Estimated by a model fitted to DFT

compound  space group  system  theory  migration barrier [eV]
SiC  P63mc  Ti migration by the interstitial mechanism, 4H, charge +4  estimated r²SCAN  2.46